Crystal & Space group & Functional & Predicted band gap [eV] \\
\hline
MnNC$_5$O$_5$Cl$_2$ & P1 & ML-HSE06 & 3.27 \\
Ca12V7UO32 & P1 & ML-HSE06 & 3.27 \\
Mg2VMo2WO12 & C2/m & ML-HSE06 & 1.40 \\
AgZnGeO2(BO3) & I-4 & ML-HSE06 & 3.18 \\
Si$_2$O$_3$F$_2$ & R$\bar{3}$m & ML-HSE06 & 7.95 \\
CsSrZrNbO6 & P4/nmm & ML-HSE06 & 3.55 \\
Zn3PtAu3Se & P-4m2 & ML-HSE06 & 0.00 \\
CsZn2N2O2F7 & No. 12 & ML-HSE06+D3 & 4.13 \\